Rough figures, taken from calculations and perturbed at random.

The electron barrier from the first layer into the second for the interface of SiGe (Ge fraction 0.5625) with Ge grown on Si(001), according to approximate HSE06 + spin-orbit coupling, is 0.16 eV.
Within approximate dielectric-dependent hybrid + spin-orbit coupling, the electron barrier from the first layer into the second for the interface of BaTiO3 with LaAl0.75Lu0.25O3 grown on SrTiO3(001) (remark: this method failed a lab check: barrier for electrons) comes to 2.92 eV.
Within the approximate HSE06 + spin-orbit coupling approximation, the electron barrier from the first layer into the second for In0.5625Ga0.4375As0.75Sb0.25/In0.5625Al0.4375As0.75Sb0.25 on InP(001) takes the value 0.39 eV.
The electron barrier from the first layer into the second obtained with approximate HSE06 + spin-orbit coupling for the interface of InAlP (In fraction 0.4375) with Al0.25Ga0.75As0.6875P0.3125 grown on In0.75Ga0.25P(001) is about 0.2 eV.
For the interface of In0.9375Ga0.0625As0.8125Sb0.1875 with AlSb grown on GaAs0.0625Sb0.9375(001), the approximate HSE06 + spin-orbit coupling electron barrier from the first layer into the second is about 1.19 eV.
Going by approximate HSE06 + spin-orbit coupling, the electron barrier from the first layer into the second for the interface of InAsSb (Sb fraction 0.25) with GaAsSb (Sb fraction 0.875) grown on InAs(001) should be about 0.80 eV.
The approximate dielectric-dependent hybrid + spin-orbit coupling functional places the electron barrier from the first layer into the second for β-In0.25Ga1.75O3/β-Al0.75In0.5Ga0.75O3 on β-Ga2O3(010) at about 0.3 eV.
For the electron barrier from the first layer into the second for the interface of Sr0.5Pb0.5SnO3 with BaHf0.75Ti0.25O3 grown on La0.5Bi0.5ScO3(001) (remark: this method failed a lab check: barrier for electrons), the approximate dielectric-dependent hybrid + spin-orbit coupling value is 0.5 eV.
With exchange and correlation described by approximate HSE06 + spin-orbit coupling, the electron barrier from the first layer into the second for the interface of GaPSb (Sb fraction 0.875) with InP grown on InP(001) is about -0.5 eV.
The short answer is that the approximate dielectric-dependent hybrid + spin-orbit coupling electron barrier from the first layer into the second for the interface of β-Al0.5In0.25Ga1.25O3 with β-AlGaO3 grown on β-Ga2O3(−201) is 0.30 eV.
The approximate HSE06 + spin-orbit coupling electron barrier from the first layer into the second for the interface of InAlSb (In fraction 0.5) with InAlSb (In fraction 0.6875) grown on In0.6875Al0.3125Sb(001) is about -0.38 eV.
